Surrogate-model predictions

Within surrogate r2SCAN+rVV10, a trigonal Sc2C (0001)/hexagonal YB2 (10-11) junction is found to have a work of separation of 2.44 J/m².